These calculated values have been blurred a little, so none is exact

Crystal	Symmetry	System	Functional	Remark	Result
monoclinic HfO2	-	nearest-neighbor pair of a S_O substitution and C substituting for O	approximate HSE06	the host may rearrange around C_O–S_O(+8); C_O–S_O(+8) may not be converged; the host may rearrange around C_O(+6); C_O(+6) may not be converged; a level of C_O–S_O may be missing	association energy for C_O(+6) + S_O(+2) → C_O–S_O(+8) -0.9 eV
4H-SiC	P63mc	substitutional F on the C sublattice beside C replacing a Si atom	approximate HSE06	-	pair binding energy at total charge +1 1.27 eV